crystal	space group	system	theory	remark	result
NaPbP3O9	P-1	-	ML-HSE06	-	heat of formation -2.19 eV atom⁻¹
TiAl₂/Cd₂SeTe(001) interface	-	-	ML-r2SCAN	-	interface energy 0.73 J/m^2
KAlTe2	C2/c	(11-1) surface	ML-r2SCAN+rVV10	-	ionization potential 4.94 eV
BaCa2Si6S15	Cmc21	-	ML-r2SCAN+rVV10	-	bulk modulus B 31.6 GPa
crystalline Mo₃HfRe₄–a-Al₂O₃ interface, with 4.5 interfacial O atoms per nm²	-	-	ML-r2SCAN	a learned potential made the glass; this method failed a lab check	effective metal work function 4.55 eV
interface between Ru(0001) and TaN-ended Ta₂N(101̄1) (ε-Fe2N type)	-	-	ML-r2SCAN+rVV10	this method failed a lab check	work of separation W_sep 3.71 J/m^2
Li2MgSnSe4	Pmn21	-	ML-r2SCAN	-	modulus of rigidity 13.5 GPa
CuGa₂LiSe₂S₂	P1̄	T = 300 K	ML-r2SCAN	-	isotope-pure lattice thermal conductivity (LTC) 5.5 W/m·K
Li/α-Ga₂O₃(112̄0) interface	-	-	ML-r2SCAN	-	interface energy -6.67 J/m^2
CdMg₃TeSe₃	Cm	-	ML-HSE06	-	ε∞ 4.88
La6Mg2H8CN3	P63/mmc	-	ML-r2SCAN	-	intraband plasma energy at the r2SCAN level 1.77 eV
HoLiSiO₄	P1̄	-	ML-r2SCAN, quasi-harmonic to first order	-	αV/3 at 300 K (r2SCAN) 7.7 ppm/°C